Machine-learning estimates, not calculations

crystal & theory & remark & interface separation energy [J/m²] \\
\hline
trigonal GeO$_2$(01$\bar{1}$1) covered by orthorhombic Fe$_3$Al$_2$Si$_4$(010) & ML-r2SCAN+rVV10 & this method failed a lab check: work of separation & 2.7 \\
scheelite-type CaZnF$_4$(001) covered by tetragonal ZrO$_2$(100) & ML-r2SCAN+rVV10 & - & 1.25 \\
hexagonal K$_3$Sb(10$\bar{1}$1) covered by cubic TaN(100) & ML-r2SCAN+rVV10 & this method failed a lab check: work of separation & 0.57 \\
Im-3m Mo(111) on Pm-3n V3Sb(111) & ML-r2SCAN+rVV10 & - & 4.89 \\
tetragonal NbP(001) covered by cubic LuPd(110) & ML-r2SCAN+rVV10 & - & 3.47 \\
Fm-3m NbN(100) on Pnma Sr2Si(001) & ML-r2SCAN+rVV10 & this method failed a lab check: work of separation & 0.99 \\
hexagonal LaCu$_2$(10$\bar{1}$1) covered by C15 YRh$_2$(100) & ML-r2SCAN+rVV10 & - & 2.89 \\
cubic ZrN(100) covered by hexagonal VP(10$\bar{1}$0) & ML-r2SCAN+rVV10 & - & 1.93 \\
SiC(110) (F$\bar{4}$3m) covered by L-Mg$_2$NF(001) & ML-r2SCAN+rVV10 & - & 2.25 \\
Pm-3m YbIn(110) on F-43m ScNiBi(110) & ML-r2SCAN+rVV10 & this method failed a lab check: work of separation & 1.84 \\
cubic Sc$_3$InN(111) covered by hexagonal Co(0001) & ML-r2SCAN+rVV10 & - & 3.85 \\
cubic Rb$_2$O(100) covered by cubic LaNi$_2$(100) & ML-r2SCAN+rVV10 & this method failed a lab check: work of separation & 1.14 \\
Cmcm TiSi2(010) on R-3m NaLuS2(10-14) & ML-r2SCAN+rVV10 & this method failed a lab check: work of separation & 1.1 \\
Pm-3n V3Ge(100) on P-3m1 HfTe2(0001) & ML-r2SCAN+rVV10 & - & 1.45 \\
cubic TaC(100) covered by B2 ErMg(110) & ML-r2SCAN+rVV10 & - & 2.71 \\
trigonal Sm$_2$O$_2$S(0001) covered by anti-ThCr2Si2-type Gd$_2$BiO$_2$(001) & ML-r2SCAN+rVV10 & this method failed a lab check: work of separation & 1.75 \\